Estimated by a model fitted to DFT

Formula; Functional; Remark; Work of separation [J/m²]
Fm-3m KCl(110) on top of R-3m RbNdS2(10-14); ML-estimated r2SCAN+rVV10; -; 0.4
P3121 BeF2(10-10) on top of Fmmm Cs2P3(001); ML-estimated r2SCAN+rVV10; -; 0.6
Pm-3m YAg(110) on top of R32 Ni3S2(01-12); ML-estimated r2SCAN+rVV10; -; 3.2
Pm-3m PrMg(100) on top of Pm-3m LaAlO3(100); ML-estimated r2SCAN+rVV10; this method failed a lab check: work of separation; 2.7
I4/mmm Sr2ZnN2(001) on Fm-3m RbBr(100); ML-estimated r2SCAN+rVV10; -; 0.3
Fd-3m MgAl2O4(100) on top of Fm-3m LiI(100); ML-estimated r2SCAN+rVV10; -; 1.2
I4/mmm WSi2(101) on top of Fm-3m Au(100); ML-estimated r2SCAN+rVV10; -; 2.8
I4/mcm W5Si3(110) on top of I-42d CuAlTe2(110); ML-estimated r2SCAN+rVV10; this method failed a lab check: work of separation; 2.1
R-3m LiPb(01-12) on top of P4132 Ta3Al2C(110); ML-estimated r2SCAN+rVV10; -; 2
P63/mmc CuScO2(10-10) on top of I-42d CuInTe2(103); ML-estimated r2SCAN+rVV10; -; 0.7
Pm-3m LaAlO3(110) on top of Fm-3m ScN(100); ML-estimated r2SCAN+rVV10; -; 1.3
Pm-3m SrHg(111) on top of Fm-3m VN(100); ML-estimated r2SCAN+rVV10; -; 1.1
P42/nmc Nb4O5(100) on Fm-3m Na2O(110); ML-estimated r2SCAN+rVV10; this method failed a lab check: work of separation; 2.2
Fm-3m NaCl(100) on Pna21 ZnCl2(010); ML-estimated r2SCAN+rVV10; -; 0.3
Fm-3m Ag(100) on top of P4/mmm CoPt(101); ML-estimated r2SCAN+rVV10; -; 2.7
P63/mmc Zr(0001) on top of P42/mnm MoO2(100); ML-estimated r2SCAN+rVV10; -; 4